Output of a DFT surrogate for real and hypothetical materials (not simulated directly)

We ran ML-r²SCANh on CsRbSr4AcYTe8 in P2/c, monoclinic and found that its estimated energy band gap is 2.5 eV. We ran ML-r2SCAN on TiNb3Se6 in P1, triclinic and found that its estimated energy band gap is 0.0 eV.